Estimates, from a fitted model

For each compound: ML-estimated hardness [HV]; ML-estimated Debye temperature Θ_D [K]
RuSi2 1263 600
AgTe3.96Ni0.04Au 152 172
Dy5Al12In5Fe4Si6 519 372
Sc6GeAs5 721 392
CrTe4Ni2 276 206
Ca3Cd 83 217
Ti5Pb4 336 242
LuCo3Se2 477 278
SrSmAgTe3 151 180
Ti1.8Ni2Sn1.2 751 357
P2Te3 183 176
Sc0.8Yb0.2BO3 952 612
Ti0.92W0.08C 3146 859
Pb0.95Fe0.04Nb1.96Ti0.05Ta0.01O6 (R3, rhombohedral) 482 357
SmZnAgS3 239 265
SmTaSe4 205 196
NiPtPdFe 247 313
PtGeRh 446 265
K0.84Rb2.16Sb2Au3 119 130
Ce4Ga5In6 240 227
Al2S 306 465
NbHoB4 1986 783
Se0.95S0.05Al2 (R-3m, rhombohedral) 262 337
Ta0.06V0.94C 3186 900
Gd5Zn5Ga12Co4Ge6 392 316
DyNbB4 2021 793
Cr3Cu4 406 386
Ti0.61V0.39N 1993 792
NaPrO2 477 390
BaMgSi2O6 727 475
BaBi2B4O10 441 309
Dy2SnTe 285 217